formula, space group, system, functional, isochoric volumetric heat capacity [MJ/(m³ K)]
monoclinic yttrium gallium sulfide YGa₃S₆, P2₁/m, for T = 300 K, ML-r2SCAN meta-GGA, 1.84